Estimates from a network trained on simulations for real and hypothetical materials:

[ML-r2SCAN] MnRh2Au2 [I4/mmm]: predicted band gap = 0.0 eV
[ML-r2SCAN] La2RhS3 [Immm]: plasma frequency = 2.7 eV
[ML-r2SCAN] Sr2CrPd3W4 [P-4m2]: predicted band gap = 0.0 eV
[ML-r2SCAN] Y5Mg24Ag2Sn6Pt3 [P4/mmm]: plasma frequency = 3.0 eV
[ML-r2SCAN+U] SrMg14VO16 [Pmmm]: CBM effective mass = 0.4 m_0
[an ML model of the study of adsorption in HSE06+D4 (starting from r2SCAN's structures)] YTiN2 [P4/mmm], (101) surface: hydrogen adsorption energy E_ads at the HSE06-D4 level = -0.8 eV
[ML-r2SCAN+rVV10 with HSE06 band edges] C2/m MgV2O6(001) on Fd-3m Y2Ti2O7(110): valence band offset Ev(film) − Ev(substrate) = 0.0 eV
[ML-r2SCAN with HSE06 band edges] Nb3Au2 deposited on GaN(0001) (remark: this method failed a lab check): φBn = 0.6 eV
[ML-r2SCAN+U] CoSnTa2O8 [Immm]: CBM effective mass = 1.2 m_0
[ML-HSE06] Ca4ZnO5 [R-3m]: electronic part of the relative permittivity (εel) = 3.6
[ML-r2SCAN with HSE06 band edges] GaP [F-43m], P-on-Ga antisite (PGa), Δμ at the growth limit of lowest defect ΔHf (remark: further charges may be stable): defect formation energy E^f for a mid-gap Fermi level = 2.0 eV
[ML-HSE06 with spin–orbit coupling] Al0.9375Ga0.0625As0.8125P0.1875/Al0.4375Ga0.5625As0.5Sb0.5 heterostructure, (001) orientation, at the in-plane lattice constant of GaAs (remark: this method failed a lab check): valence band offset Ev(first layer) − Ev(second layer) = -1.1 eV
[ML-HSE06 on a learned potential's paths] ZnRhH6 [R-3], H vacancy diffusion, ion charge: -1, path: the easiest: barrier height for migration = 0.4 eV
[ML-r2SCAN] Ir2CuB(1 0 2) surface [Pnma]: r2SCAN-calculated adsorption energy E_ads for NH3 = -1.3 eV
[ML-r2SCAN with hybrid band edges] 4H-SiC/a-Zr0.8B0.2O1.63N0.18 interface (remark: a learned potential made the glass; this method failed a lab check): conduction band offset (insulator relative to the semiconductor) = 0.3 eV
[ML-r2SCAN+rVV10] amorphous Ti-B-Ba-O-N (cation ratio Ti:B:Ba = 48:42:10, N/(N+O) = 0.35) (remark: a learned potential made the glass): modulus of elasticity in tension = 95 GPa